* MgZn4Sn (F-43m): ML-r2SCAN reflectivity at 633 nm 89.5 %